A fitted model's guesses:

ML-r2SCAN+rVV10 with HSE06 band edges gives monolayer ZrS2 on Ir(111) (remark: this method failed a lab check) an electron barrier of 0.67 eV.

ML-r2SCAN+rVV10 predicts that amorphous S78Se15As7 (remark: a learned potential made the glass) has a density of 2.50 g/cm³.

ML-DFT-r2SCAN predicts that amorphous Se58Ge27Sb15 (remark: a learned potential made the glass) has a static dielectric constant of 17.3.

ML-DFT-r2SCAN gives amorphous In31S69 (remark: a learned potential made the glass) a static dielectric constant of 14.4.

an ML model of a dielectric-dependent hybrid+SOC gives a Sr0.5Pb0.5Zr0.75Ti0.25O3/potassium niobate heterostructure on SrTiO3(001) (remark: this method failed a lab check) a hole barrier from the first layer into the second of 1.11 eV.

ML-r2SCAN+rVV10 with HSE06 band edges predicts that magnesium germanium phosphide (001) with an AgScO2(01-12) overlayer has a valence offset (film less substrate) of -1.60 eV.

ML-DFT-r2SCAN predicts that CsTaWO6 [I4mm, #107] has an electronic permittivity by r2SCAN of 4.38.

ML-RPBE predicts that the (010) surface of La8Cu2In [C2/m] has an adsorption energy of O by RPBE of -3.11 eV.

ML-r2SCAN+rVV10 gives monolayer zirconium disulfide contacted by Td-MoTe2 a unrelaxed work of separation of 0.27 J/m².

ML-DFT-r2SCAN predicts that amorphous Al2O3-Y2O3-Ta2O5 (molar ratio 76:17:7) (remark: a learned potential made the glass) has a formation energy of -3.23 eV/atom.

ML-HSE06+SOC predicts that Si0.875Ge0.125/GaAs on GaAs(001) (remark: this method failed a lab check) has a hole barrier from the first layer into the second of -0.01 eV.

ML-r2SCAN with HSE06 band edges gives the erbium monosulfide/c-BN(001) interface (remark: this method failed a lab check; 4f levels left out) an electron barrier of 3.30 eV.

ML-r2SCAN+rVV10 predicts that Co2BPS6 [P42nm, #102] has an estimated band gap of 0.64 eV.

ML-r2SCAN+rVV10 with HSE06 band edges gives the silicon carbide (11−20) (4H structure)/palladium(111) interface an electron barrier of 1.77 eV.

ML-r2SCAN+U gives Mo and Ni on each other's sites in NiMo2O7 [P-3, #147] (charge: 0) an energy to exchange two nearby atoms of 4.38 eV.

ML-DFT-r2SCAN predicts that the (001) surface of RbCdInBi2 [Cmme] has a surface energy of 0.22 J/m².

ML-DFT-r2SCAN gives Lu3Se2S2 [C2/m, #12] an estimated band gap of 0.00 eV.

ML-r2SCAN with HSE06 band edges gives the N_O defect in CaGe4O9 [P321, #150] (Δμ at the growth limit of lowest defect ΔH_f) (remark: further charges may be stable) a formation energy with Fermi level in mid gap of 2.68 eV.

ML-DFT-HSE06 predicts that TmAg3In4O12 [Im-3] (remark: 4f levels left out) has an estimated band gap of 2.60 eV.

ML-DFT-r2SCAN gives Na4Al2Ti5Nb4O25 [P1, #1] an electronic permittivity of 4.52.

an ML model of the study of adsorption in HSE06+D4 (starting from r2SCAN's structures) predicts that a (1-12)-oriented ZnCoSeO5 surface [P1, #1] has an adsorption energy of H by HSE06+D4 of -0.81 eV.

ML-DFT-r2SCAN gives Co2ZrGe [Fm-3m, #225] a bulk modulus of 180 GPa.

ML-r2SCAN+rVV10 with HSE06 band edges gives the Sn_Sb defect in InSbSe4 [I-4, #82] (remark: further charges may be stable) a transition level above valence band (0/-1) of 0.44 eV.

ML-DFT-r2SCAN gives a (0001)-oriented Ca4V2O9 surface [P-3c1, #165] (from the bulk band edges) an ionization potential of 3.46 eV.

an ML model of the study of adsorption in HSE06+D4 (starting from r2SCAN's structures) predicts that the (210) surface of BaC2O4 [P-1] has an adsorption energy of CO by HSE06+D4 of -0.37 eV.

ML-HSE06+SOC predicts that GaAs0.375Sb0.625/InAs0.5P0.5 on InP(001) (remark: this method failed a lab check) has an electron barrier from the first layer into the second of -0.45 eV.

ML-r2SCAN+rVV10 gives monolayer HfSe2 on Ir(110) a unrelaxed work of separation of 1.63 J/m².

ML-r2SCAN+rVV10 on a learned potential's paths predicts that interstitial Se diffusion in CuSc5Se8 [F-43m, #216] (path: the easiest) has a migration barrier of 0.37 eV.

ML-r2SCAN+U+rVV10 gives a (010)-oriented Cu2Se surface [Pbcm, #57] an ionization potential of 5.07 eV.

an ML model of a dielectric-dependent hybrid+SOC predicts that a β-(Al0.625Ga0.375)2O3/β-Ga2O3 heterostructure on β-In0.25Ga1.75O3(010) (remark: this method failed a lab check) has an electron barrier from the first layer into the second of -1.23 eV.

ML-r2SCAN+rVV10 predicts that amorphous Se42Na31B27 (remark: a learned potential made the glass) has a Young's modulus of 25.1 GPa.

ML-DFT-r2SCAN predicts that CoTc on amorphous HfSiO4 (remark: a learned potential made the glass; this method failed a lab check) has an effective work function of 4.46 eV.